ML estimates for possibly hypothetical materials (not simulated directly):

Calculations on Ge14H16F5P3O (space group P-1, No. 2) with ML-r²SCAN+rVV10 yield an E_form of -0.46 eV atom⁻¹.

With ML-r²SCAN+rVV10 with HSE06 band edges, we obtain for Re(0001) on TlInSe2(211) (remark: this method failed a lab check) a Schottky barrier height for electrons of -0.01 eV.

Calculations on Si5H5NaClNO (space group P-1, No. 2) with ML-r²SCAN+rVV10 yield an E_form of -0.62 eV atom⁻¹.

With ML-DFT (r2SCAN), we obtain for the (111) surface of Nb2Ge (space group I4/mcm, No. 140) a workfunction of 4.10 eV.

Calculations on the (10-17) surface of Sr3Mg2Ni10Ru2Au3 (space group R3m) with ML-DFT (r2SCAN) yield a specific surface energy of 1.24 J m-2.

Calculations on the (111) surface of GaMoTe2 (space group Cmmm) with ML-r²SCAN+rVV10 yield a workfunction of 4.46 eV.

With ML-r²SCAN+rVV10, we obtain for amorphous indium-germanium-tellurium-sulfur (5 at.% In, 15 at.% Ge, 7 at.% Te and 73 at.% S) (remark: a learned potential made the glass) a formation energy per atom of -0.13 eV atom⁻¹.

With ML-r²SCAN+U, we obtain for Sr4CoHfO8 (space group Cmmm) an E_form of -2.93 eV atom⁻¹.

Calculations on the point defect V_O^{0} in MgY2O4 (space group Fd-3m, No. 227) (under oxygen-rich conditions) with ML-DFT (r2SCAN) yield a formation energy of 7.05 eV.

Calculations on the (111) surface of BiLuO3 (space group C2/c, No. 15) with ML-r²SCAN+rVV10 yield an ionisation energy of 5.28 eV.

With ML-hybrid DFT (HSE06), we obtain for the (100) surface of Ga8TaNb7O32 (space group Cm, No. 8) (from the bulk band edges) an ionisation energy of 8.99 eV.

Calculations on Y2S2Te (space group P63/mmc) with ML-DFT (r2SCAN) yield an average electron effective mass of 0.57 m_e.

With ML-r²SCAN with HSE06 band edges, we obtain for the Y2C/Si(111) contact, with interfacial B (remark: this method failed a lab check) a Schottky barrier height for electrons of 0.42 eV.

With ML-r²SCAN+U, we obtain for the (0001) surface of CrTiTaO6 (space group P-31c, No. 163) (from the bulk band edges) an ionisation energy of 7.20 eV.

Calculations on a-Si30.9B2.9Y2.5O50.9N12.7 with ML-r²SCAN+rVV10 (remark: a learned potential made the glass) yield a formation energy per atom of -2.54 eV atom⁻¹.

With ML-r²SCAN+rVV10, we obtain for TlScCl6 (space group R-3, No. 148) a bulk modulus of 20.4 GPa.